None of the values below was calculated or measured; each is a machine-learned estimate of what the named method would yield. Some random noise has been added.

The Eb (neutral defects, positive means attraction) for a nearest-neighbor O_{i}–Ru_{i} pair in zinc selenide, according to ML-hybrid DFT (HSE06), is about 1.7 eV.
We consider the Te_Ge-Br_Ge associate in α-Ge, for which the ML-hybrid DFT (HSE06) E_b (energy released on pairing) for neutral pair from neutral constituents is about 2.00 eV.
Our ML-hybrid DFT (HSE06) estimate of the binding energy of the complex for neutral pair from neutral constituents (positive if bound) for the chlorine interstitial complexed with the hydrogen interstitial (Cl_i–H_i) in C (Fd-3m) is 4.9 eV.
Applied to a pair made of a Sr substitutional and Zn in an interstitial position in diamond-cubic germanium, ML-hybrid DFT (HSE06) gives the binding energy of the complex (> 0 is attractive) for neutral defects as 3.17 eV.
Turning to a complex of Li replacing Al and a Zn interstitial in AlN, the ML-hybrid DFT (HSE06) E$_{b}$ (positive = bound) for neutral defects amounts to 7.4 eV.
The ML-hybrid DFT (HSE06) functional places the binding energy (positive if they attract) (between neutral defects) for Ba_Si–Pd_Si in zincblende silicon carbide at about 0.69 eV.
What does ML-hybrid DFT (HSE06) give for the binding energy (positive if they attract) (between neutral defects) of the vacancy–Cl complex (V_Sn–Cl_O) in α-stannous oxide (P4/nmm)? 1.54 eV.
For rock salt-type NaF(001) coated with W(110), with 0.92 ML of phosphorus at the boundary (remark: this method failed a lab check: a work of adhesion's change between two substrates), the relaxed interfacial work of separation expected from ML-r²SCAN+rVV10 is 0.3 J m⁻².
In the ML-r²SCAN+rVV10 description of rutile-type SnO2(100) coated with Ni(111), with a sheet density of 5.8e14 chlorine atoms per cm² at the boundary (remark: this method failed a lab check: a work of adhesion's change between two substrates), the relaxed work of adhesion is about 0.4 J m⁻².
We report the ML-hybrid DFT (HSE06) association energy for neutral pair from neutral constituents (positive if bound) for a pair made of the Pd interstitial and a substitutional Al impurity in α-germanium as 1.1 eV.
The ML-DFT (r2SCAN) prediction for the relaxed adhesion energy (work per area to split the interface, minimized over which surface keeps the impurity) of Au(001) deposited over hydrogen at 7.2 atoms per nm² on HfO2(111) (baddeleyite type) (remark: not checked against measurements) is 0.1 J m⁻².
Going by ML-hybrid DFT (HSE06), the trapping energy (energy released when the neutral cluster binds one more neutral interstitial) for molybdenum at an interstitial site bound to a vacancy decorated with three Zn on adjacent substitutional sites in Ge should be about 2.0 eV.
The ML-DFT (r2SCAN) data give the dopant segregation energy (positive if the dopant prefers the semiconductor interior to every interface site) for the PtGe (MnP type)/Si(100) heterointerface hosting the S_i defect (remark: an idealized interface) as -3.22 eV.
Density functional theory with ML-hybrid DFT (HSE06) puts the complex binding energy (neutral pair from neutral constituents, energy released on pairing) for a Sc–Ta defect pair (Sc_{Si}–Ta_{Si}) in 3C-SiC at about 2.0 eV.
